ordered Hf0.5Ti0.5NCl (space group Pmm2) by ML-DFT (r2SCAN) => r2SCAN Eg w/o SOC 1.45 eV
Se15H10F3N5O2 (space group P-1) by ML-DFT (r2SCAN) => r2SCAN Eg w/o SOC 1.73 eV
Sr2Zn7F18 (space group P-1) by ML-DFT (r2SCAN) => r2SCAN Eg w/o SOC 4.86 eV
Mg2Ti2SnO8 (space group C2/m) by ML-DFT (r2SCAN) => r2SCAN Eg w/o SOC 3.32 eV
NiTiF6 (space group R-3m) by ML-DFT (r2SCAN) => r2SCAN Eg w/o SOC 3.10 eV
Li2ThSe3 (space group C2/m) by ML-DFT (r2SCAN) => r2SCAN Eg w/o SOC 2.48 eV
SrGa2Sb2O7 (space group R32) by ML-DFT (r2SCAN) => r2SCAN Eg w/o SOC 3.59 eV
Ba3SrRu2O9 (space group C2/c) by ML-DFT (r2SCAN) => r2SCAN Eg w/o SOC 1.54 eV
TeMoS2O4 (space group R3) by ML-DFT (r2SCAN) => r2SCAN Eg w/o SOC 1.61 eV
Be2SiSe4 (space group Pnma) by ML-DFT (r2SCAN) => r2SCAN Eg w/o SOC 2.46 eV
C5H9YN2O8 (space group C2221) by ML-DFT (r2SCAN) => r2SCAN Eg w/o SOC 5.15 eV
K3AuF6 (space group P-1) by ML-DFT (r2SCAN) => r2SCAN Eg w/o SOC 2.81 eV
PbTl2Cl4 (space group Pbam) by ML-DFT (r2SCAN) => r2SCAN Eg w/o SOC 3.13 eV
Rb3AcBi2Te6 (space group C2/m) by ML-DFT (r2SCAN) => r2SCAN Eg w/o SOC 2.10 eV
Cu4ZrTe4 (space group P-43m) by ML-DFT (r2SCAN) => r2SCAN Eg w/o SOC 1.40 eV
C24H22O12P4Rb2 (space group P-1) by ML-DFT (r2SCAN) => r2SCAN Eg w/o SOC 3.23 eV
Na3ScBi2Se6 (space group C2/m) by ML-DFT (r2SCAN) => r2SCAN Eg w/o SOC 1.96 eV
CsPaSe3 (space group Pm-3m) by ML-DFT (r2SCAN) => r2SCAN Eg w/o SOC 1.05 eV
K2CeBr4Cl2 (space group C2/m) by ML-DFT (r2SCAN) => r2SCAN Eg w/o SOC 1.48 eV
C16H12N2NiO8S4 (space group P-1) by ML-DFT (r2SCAN) => r2SCAN Eg w/o SOC 1.08 eV
K2(PF6)(HF2)F2 (space group P-1) by ML-DFT (r2SCAN) => r2SCAN Eg w/o SOC 7.77 eV
AlTl2Si2BiO8 (space group P-1) by ML-DFT (r2SCAN) => r2SCAN Eg w/o SOC 3.48 eV
C12H16Br2N2Si (space group P-1) by ML-DFT (r2SCAN) => r2SCAN Eg w/o SOC 3.45 eV
Cs6Cl5F (space group C2/m) by ML-DFT (r2SCAN) => r2SCAN Eg w/o SOC 5.59 eV
ordered Mg0.5Cd0.5Te (space group P-4m2) by ML-DFT (r2SCAN) => r2SCAN Eg w/o SOC 2.06 eV
KWNbO6 (space group Ima2) by ML-DFT (r2SCAN) => r2SCAN Eg w/o SOC 3.61 eV
ordered In0.5Ga0.25Al0.25P (space group P2221) by ML-DFT (r2SCAN) => r2SCAN Eg w/o SOC 1.78 eV
Na10SrGe12 (space group I-43m) by ML-DFT (r2SCAN) => r2SCAN Eg w/o SOC 1.28 eV
Sr3Te2O9 (space group R-3c) by ML-DFT (r2SCAN) => r2SCAN Eg w/o SOC 3.33 eV
Cs4SnO4 (space group R3m) by ML-DFT (r2SCAN) => r2SCAN Eg w/o SOC 3.09 eV
RaMn2O8 (space group C2/m) by ML-DFT (r2SCAN) => r2SCAN Eg w/o SOC 1.54 eV
GaHF4 (space group P21/c) by ML-DFT (r2SCAN) => r2SCAN Eg w/o SOC 6.62 eV